ML estimates for real and hypothetical materials (not calculations)

Task: estimate the ML-r2SCAN result for Zr3Cu4Si2 on diamond(001).
Answer: specific interface energy γi 3.35 J m⁻²

Task: estimate the ML-r2SCAN result for NbAl3/O-terminated diamond(001).
Answer: specific interface energy γi -3.72 J m⁻²

Q: What does ML-r2SCAN give for LaTe/BeTe(001)?
A: The specific interface energy γi is -0.20 J m⁻².

Task: estimate the ML-r2SCAN result for V2C on N-terminated diamond(110).
Answer: specific interface energy γi 5.07 J m⁻²

Task: estimate the ML-r2SCAN result for V3Rh/Si(111).
Answer: specific interface energy γi 0.04 J m⁻²

Q: What does ML-r2SCAN give for CuAl/c-BN(001)?
A: The specific interface energy γi is 3.20 J m⁻².

Q: What does ML-r2SCAN give for Cr on ZnSe(001)?
A: The specific interface energy γi is 1.85 J m⁻².

Q: What does ML-r2SCAN give for GdB2/ZnTe(001)?
A: The specific interface energy γi is 0.11 J m⁻².

Task: estimate the ML-r2SCAN result for Sn4As3/BeTe(110).
Answer: specific interface energy γi 0.55 J m⁻²

Q: What does ML-r2SCAN give for NbCrN/In2AsP(001)?
A: The specific interface energy γi is 0.30 J m⁻².

Q: What does ML-r2SCAN give for Y3Si5 on AlGaAs2(001)?
A: The specific interface energy γi is -0.05 J m⁻².

Q: What does ML-r2SCAN give for TaTe2 on InGaP2(001)?
A: The specific interface energy γi is 0.65 J m⁻².

Q: What does ML-r2SCAN give for YIn/H-terminated diamond(001)?
A: The specific interface energy γi is 1.15 J m⁻².

Task: estimate the ML-r2SCAN result for ErH2 on AlN(10-10).
Answer: specific interface energy γi 1.78 J m⁻²

Task: estimate the ML-r2SCAN result for TaCr2 on Si(001), with segregated Mo.
Answer: specific interface energy γi 0.82 J m⁻²

Task: estimate the ML-r2SCAN result for Ni3Sn4/CdTe(001).
Answer: specific interface energy γi 0.78 J m⁻²

Task: estimate the ML-r2SCAN result for W2B on CdS(0001).
Answer: specific interface energy γi 1.65 J m⁻²

Task: estimate the ML-r2SCAN result for Be/F-terminated diamond(001).
Answer: specific interface energy γi -2.48 J m⁻²

Q: What does ML-r2SCAN give for ReB2 on InAs(110)?
A: The specific interface energy γi is 2.53 J m⁻².

Q: What does ML-r2SCAN give for Gd on O-terminated diamond(111)?
A: The specific interface energy γi is -6.64 J m⁻².

Task: estimate the ML-r2SCAN result for Mo2B/GaAs(110).
Answer: specific interface energy γi 1.65 J m⁻²

Task: estimate the ML-r2SCAN result for TaS2/AlP(001).
Answer: specific interface energy γi 0.53 J m⁻²

Task: estimate the ML-r2SCAN result for Y5Ge3 on AlP(001).
Answer: specific interface energy γi -0.15 J m⁻²

Q: What does ML-r2SCAN give for V2C on AlN(000-1)?
A: The specific interface energy γi is 2.97 J m⁻².